gallium-germanium-antimony-tellurium glass (6 at.% Ga, 6 at.% Ge, 3 at.% Sb and 85 at.% Te) / ML-r2SCAN+D3 (remark: a learned potential made the glass) / per-atom formation energy 0.04 eV/atom
silicon-selenium glass (21 at.% Si and 79 at.% Se) / ML-r2SCAN+D3 (remark: a learned potential made the glass) / per-atom formation energy -0.22 eV/atom
amorphous Si73Sr27 oxide / ML-DFT-r2SCAN (remark: a learned potential made the glass) / per-atom formation energy -3.03 eV/atom
La-Al-Ta-O glass (cation ratio La:Al:Ta = 38:36:26) / ML-DFT-r2SCAN (remark: a learned potential made the glass) / per-atom formation energy -3.34 eV/atom
(Al$_{0.65}$Sc$_{0.35}$)$_{2}$O$_{3}$ glass / ML-DFT-r2SCAN (remark: a learned potential made the glass) / per-atom formation energy -3.30 eV/atom
amorphous Si90Mg10 oxynitride with 17% N / ML-DFT-r2SCAN (remark: a learned potential made the glass) / per-atom formation energy -2.53 eV/atom
Si$_{29.4}$Ta$_{4.3}$Mg$_{2.2}$O$_{48.7}$N$_{15.4}$ glass / ML-DFT-r2SCAN (remark: a learned potential made the glass) / per-atom formation energy -2.37 eV/atom
Si$_{17.2}$Sc$_{15.1}$Sr$_{8.6}$O$_{46.1}$N$_{13}$ glass / ML-DFT-r2SCAN (remark: a learned potential made the glass) / per-atom formation energy -2.87 eV/atom
gallium-silicon-arsenic-selenium-sulfur glass (13 at.% Ga, 17 at.% Si, 30 at.% As, 7 at.% Se and 33 at.% S) / ML-r2SCAN+D3 (remark: a learned potential made the glass) / per-atom formation energy -0.32 eV/atom
Sc-Al-Ti-O glass (cation ratio Sc:Al:Ti = 67:27:6) / ML-DFT-r2SCAN (remark: a learned potential made the glass) / per-atom formation energy -3.40 eV/atom
Mg-Si-Ta-O glass (cation ratio Mg:Si:Ta = 68:23:9) / ML-DFT-r2SCAN (remark: a learned potential made the glass) / per-atom formation energy -2.92 eV/atom
germanium-arsenic-tellurium-sulfur glass (22 at.% Ge, 39 at.% As, 30 at.% Te and 9 at.% S) / ML-r2SCAN+D3 (remark: a learned potential made the glass) / per-atom formation energy 0.06 eV/atom